Surrogate-model predictions

| formula | space group | case | method | remark | result |
|---|---|---|---|---|---|
| Al2O3 | R-3c | mobile interstitial Pt with charge +1, corundum | ML-r2SCAN | - | rate-limiting migration barrier 1.77 eV |
| monoclinic HfO2 | P21/c | La on Hf's site next to interstitial N | ML-estimated HSE06 | shallow levels aren't counted | ε(+3/+2) referenced to the valence band edge 0.31 eV |
| 4H-SiC | - | Au atom occupying a C site next to Au replacing a C atom | estimated HSE06 | - | binding energy of the pair in charge state -2 0.92 eV |